According to ML-r²SCAN with HSE06 band edges, Si (111) with a CrP2 overlayer, with segregated Ca (remark: this method failed a lab check) has a Schottky barrier to the conduction band of 0.3 eV.
At the ML-HSE06+SOC level, Hg0.25Zn0.75S0.0625Te0.9375/GaP on Al0.5625Ga0.4375Sb(001) (remark: this method failed a lab check) shows a valence-band edge of Hg0.25Zn0.75S0.0625Te0.9375 above that of GaP of -0.1 eV.
At the ML-r²SCAN level, Pb2RhTeO6 (space group P-1) shows an estimated band-gap energy of 0.5 eV.
At the ML model of the study of adsorption in HSE06 (starting from r²SCAN+rVV10's structures) level, the (310) surface of Zr3NiSn3 (space group C2/m) shows a H adsorption energy (HSE06) of -1.1 eV.
At the ML-r²SCAN level, Y2Zn3Cd3Rh2Se12 (space group P1, triclinic) (remark: without LO-TO splitting) shows a highest Γ-point phonon frequency of 259 1/cm.
According to ML-r²SCAN+rVV10 with HSE06 band edges, Fm-3m Ar(110) on Pn-3m Cu2O(110) has a valence-band edge of Ar above that of Cu2O of -6.5 eV.
According to ML-GGA-PBEsol, TiTaN (space group P4/mmm, tetragonal) has an estimated band-gap energy of 0.0 eV.
At the ML-HSE06 level, In4SiGeO10 (space group Pnnm, orthorhombic) shows an ε∞ of 3.3.